Actually the ML-estimated band gap E_g of HfSe1.8Te0.2 is 0.60 eV.
For comparison, orthorhombic CDyF₂KO₃ (Fddd, no. 70) has an ML-estimated volume per atom V₀ of 14.23 Å³.
Yb₀.₉₄Fe₃.₅Rh₀.₅Sb₁₂.₀₇ | ML-estimated Debye temperature | 262 kelvin
Subject: K3GaP2 ML-estimated lattice thermal conductivity
Hi, the value is 0.69 W/(m K).
The ML-estimated static dielectric constant exhibited by B₃NdO₁₀Sr₄ is 11.
If I recall correctly, Ge₆N₂O₁₂Pb₃ has an ML-estimated energy gap of 3.4 eV.
Property summary for Ba0.99Ca0.01Ni2As2O8: ML-estimated forbidden gap, 4.0 eV.
Quick answer: CuPrSrTe₃ has a room-temperature ML-estimated characteristic Debye temperature of 182 kelvins.